# Learned estimates of DFT results for materials that may not exist (not first-principles results)

ML-DFT (r2SCAN) run on amorphous Al44Ta34Zr22 oxide (remark: a learned potential made the glass) finished: static relative permittivity = 14.9